Estimates from a network trained on simulations:

Compound; Symmetry; Theory; Mean electron effective mass [m_e]
NiCr3(AsO4)4; Pm; ML-r²SCAN+U; 5